ML estimates for real and hypothetical materials:

At the ML-r²SCAN level, Zn3CdO4 (space group R-3m) shows a Young's modulus of elasticity of 155 GPa.

At the ML-r²SCAN + SOC level, C5H5NSe (space group #14) shows a r2SCAN Eg w/ SOC of 2.75 eV.

At the ML-r²SCAN+rVV10 with HSE06 band edges level, ZnSe(110) with an InSb(110) overlayer, fit 2 shows a conduction band discontinuity ΔEc (positive if higher in the film) of -0.96 eV.

According to ML-DD-RSH-CAM, a bromine-site vacancy in Br6PdZn (space group #148) (remark: further charges may be stable) has a (−/0) acceptor level below the conduction band of 0.37 eV.

According to ML-r²SCAN, Mg4RuAuSn2 (space group P63/mmc) has a ρ0λ along the best axis of 14.8 ×10⁻¹⁶ Ω m².

According to ML-r²SCAN, Ca2Rh3CuSn4 (space group Cmcm) has a smallest intraband plasma frequency of 3.08 eV.

At the ML-r²SCAN+rVV10 level, As2Rb2S6Sn (space group #147) shows a conduction-band density-of-states effective mass of 0.61 mₑ.

At the ML-r²SCAN level, Ca12H4O16Si3 (space group #81) shows a CB1–CB2 separation of 0.13 eV.

According to ML-r²SCAN, BaPtIn (space group P-62m) has a R at the reflectance dip of 36.9 %.

At the ML-r²SCAN level, KBaSr4Ti4V2N12 (space group P4mm) shows a maximum magnetic moment on an individual atom of 0.42 μB.

At the ML-r²SCAN+rVV10 with HSE06 band edges level, Te vacancy in Sc2Ge2Te5 (space group C2/m) (in the growth that favours it most) (remark: further charges may be stable) shows a charge-state 0 formation energy (EF at the VB maximum) of 2.21 eV.

At the ML-r²SCAN level, Ag2GeS3 (space group #44) shows a Young's modulus of elasticity of 37.6 GPa.